These calculated values have been blurred a little, so none is exact

With approximate DFT-HSE06, we obtain for an arsenic–carbon defect pair (AsSi–CSi) in diamond cubic elemental silicon (Fd-3m) a binding energy of the complex (positive means attraction) for E_F at the VBM of -0.8 eV.